Output of a DFT surrogate for known or invented materials (not first-principles results).

According to ML-r²SCAN, Al2Mg9P8 (No. 9) has an enthalpy of formation of -0.7 eV atom⁻¹. At the ML-r²SCAN level, AlFe2Re (No. 123) shows an enthalpy of formation of -0.1 eV atom⁻¹. At the ML-HSE06 level, AlAs8La7N16Te8 (No. 8) shows an enthalpy of formation of -0.7 eV atom⁻¹. According to ML-r2SCAN+rVV10, CdGaF5·7H2O (No. 2) has an enthalpy of formation of -1.5 eV atom⁻¹.